# Machine-learning estimates for known or invented materials

ML-r²SCAN predicts that largely disordered PtMg on top of a-ZrO2, with 7 O/nm² at the interface (remark: a learned potential made the glass; this method failed a lab check) has an effective work function of 4.5 eV.
ML-DD-RSH-CAM predicts that a Nb interstitial in Nb2AlBiMoO11 (space group P-1) (remark: further charges may be stable) has a transition level above valence band (0/-1) of 4.1 eV.
ML-r²SCAN gives AgCd2GaS4 (space group I-42m) (remark: without LO-TO splitting) a top optical phonon of 339 cm⁻¹.
ML-r²SCAN predicts that LiB3O5 (space group P21) has a mean electron mass of 0.7 electron masses.